Surrogate-model predictions for materials that may not exist (not first-principles results):

According to ML-HSE06 + SOC, the indium arsenide/InₓGa₁₋ₓSb (x = 0.3125) interface, strained to AlP₀.₀₆₂₅Sb₀.₉₃₇₅ (001) (remark: this method failed a lab check) has a conduction band step from InAs to In₀.₃₁₂₅Ga₀.₆₈₇₅Sb of 0.78 eV. At the ML-r2SCAN+rVV10 level, rock salt-type zirconium nitride (110) covered by calcium(111) (remark: this method failed a lab check) shows a work of separation W_sep of 2.55 J m⁻². According to an ML model of a dielectric-dependent hybrid + SOC, β-Al0.5Ga1.5O3/β-Al1.25In0.25Ga0.5O3 on β-Al0.75Ga1.25O3(−201) (remark: this method failed a lab check) has a conduction band step from β-Al₀.₅Ga₁.₅O₃ to β-Al₁.₂₅In₀.₂₅Ga₀.₅O₃ of 0.40 eV. At the ML-HSE06 level, Zr2Nb2Sb2WO15 in R-3 shows an estimated band gap of 3.36 eV. At the ML-r²SCAN level, RaLa2F8 in C2/m shows a static dielectric constant ε_0 of 12.2. According to ML-r2SCAN+rVV10 with HSE06 band edges, R-3m GeSb2Te4(0001) on I-42d CuInS2(103) has a valence band step from CuInS₂ to GeSb₂Te₄ of 0.46 eV. At the ML-r2SCAN with HSE06's shift level, amorphous Ta65Zr35 oxide (remark: a learned potential made the glass; this method failed a lab check) shows an estimated Tauc bandgap E_g of 4.74 eV. At the ML-DD-RSH-CAM level, oxygen on the phosphorus site in Ni₃(BO₃)P in P6₃/mmc (remark: further charges may be stable) shows a (+1/0) level relative to the valence band maximum of 1.24 eV. At the ML-r²SCAN level, Y₂IrInC in P4/mmm shows a plasma energy ħω_p of 4.86 eV. According to ML-HSE06, substitutional platinum on the tin site in SnSe₂ in P3̄m1 (remark: further charges may be stable) has a (0/-1) level relative to the valence band maximum of 1.28 eV. At the ML-r²SCAN level, MnCo2B4 in Immm shows an estimated band gap of 0.00 eV. At the ML-r2SCAN+rVV10 level, Cr₃Se₇ in P1̄ shows an incompressibility of 39.9 GPa. According to ML-PBEsol, MnTa₂Se₂S₄ in Pc has a room-temperature resistivity of 143 micro-ohm cm. According to ML-r²SCAN, crystalline Zr₃ScC₄ on zirconia, interfacial oxygen 4.5 nm⁻² (remark: a learned potential made the glass; this method failed a lab check) has an effective work function of the metal on the dielectric of 3.58 eV. At the ML-HSE06 level, MgBeSn in P4/nmm shows an estimated band gap of 0.00 eV. At the ML-r2SCAN+rVV10 with HSE06 band edges level, Fm-3m NaBr(100) on P42/mnm SnO2(100) shows a valence band step from SnO₂ to NaBr of 1.30 eV. At the ML-r2SCAN+rVV10 with HSE06 band edges level, iron diphosphide (010) contacted by Pd₃B(010) (remark: this method failed a lab check) shows a Φ_Bn of 0.37 eV. At the ML-r2SCAN+rVV10 level, Th₂COPo(100) surface in Cccm shows an ionisation energy of 4.57 eV. At the ML-HSE06 level, Li₂Ag₄PbBr₈ in C2/m shows an estimated band gap of 3.02 eV. According to ML-r2SCAN with HSE06 band edges, V vacancy in Li2BeV2FeO8 in I-4 (in the growth that favours it most) (remark: further charges may be stable) has a formation energy (E_F = E_g/2) of 2.99 eV. At the ML-HSE06 level, K₂InCl₄F in P4/mmm shows an estimated band gap of 4.73 eV. According to ML-r²SCAN, Zr5Si3 on Ge(110) has an energy per unit interface area of 0.36 J m⁻². At the ML model of a dielectric-dependent hybrid + SOC level, the calcium stannate/K₀.₅Ag₀.₅Ta₀.₂₅Nb₀.₇₅O₃ interface, strained to NdGaO₃ (001) (remark: this method failed a lab check) shows a valence band step from K₀.₅Ag₀.₅Ta₀.₂₅Nb₀.₇₅O₃ to CaSnO₃ of -1.30 eV. At the ML-PBEsol level, La₂Pd₆Te₃(101̄0) surface in P6̄2m shows a work function Φ of 3.77 eV. At the ML model of the study of adsorption in HSE06 (starting from r2SCAN's structures) level, LiBaAl₃N₄(100) surface in I4₁/a shows a sulfur adsorption energy calculated with the HSE06 hybrid functional of -1.62 eV. At the ML-r2SCAN+rVV10 with HSE06 band edges level, lead sulfide (100) on top of Na₂PtO₂(001), coincidence cell 2 shows a valence band step from Na₂PtO₂ to PbS of 0.23 eV. According to ML-HSE06, the (10-1) surface of C18H8Ag3N3O3 in C2/c (from the bulk band edges) has an ionisation energy of 5.75 eV. According to ML-r²SCAN, Sc₂Rh₄InAs₃ in Pmmm has a formation energy per atom of -0.83 eV per atom. At the ML model of the study of a defect (r2SCAN, against HSE06's band edges) level, the hydrogen interstitial in MgMo₂O₇ in P2₁/c (remark: further charges may be stable) shows a defect formation energy for a midgap Fermi level, minimized over the allowed atomic chemical potentials of 0.35 eV. At the ML model of a dielectric-dependent hybrid + SOC level, the β-(AlₓGa₁₋ₓ)₂O₃ (x = 0.25)/β-(AlₓIn₁₋ₓ)₂O₃ (x = 0.75) interface, strained to β-AlIn₀.₅Ga₀.₅O₃ (2̄01) (remark: this method failed a lab check) shows a conduction band step from β-Al₀.₅Ga₁.₅O₃ to β-Al₁.₅In₀.₅O₃ of 0.71 eV. At the ML-r²SCAN level, Ni₁₂InSn₃ in P4/mmm shows an estimated band gap of 0.00 eV. According to ML-r2SCAN+rVV10, bilayer HfNBr (remark: this method failed a lab check) has an ideal work of separation of 0.254 J m⁻².